Machine-learning estimates for real and hypothetical materials (not calculations)

Within ML-HSE06, the As vacancy (V_As) in tetragonal As₂CaSi (space group No. 122) (remark: further charges may be stable) is found to have a (+/0) charge transition level above the VBM of 0.6 eV.
Within ML-r2SCAN with HSE06's shift, La₀.₈₁Al₀.₁Li₀.₀₉O₁.₄₁ glass (remark: a learned potential made the glass; this method failed a lab check) is found to have a predicted Tauc gap of 5.0 eV.
Within ML-r2SCAN+rVV10, AuAlS2 (space group Ibam) is found to have a mh* of 0.4 m₀.
orthorhombic Co₂Pt₄Sr₆Y₁₂Zn₃ (space group No. 71) was studied in ML-r2SCAN, where its formation energy equals -0.4 eV atom⁻¹.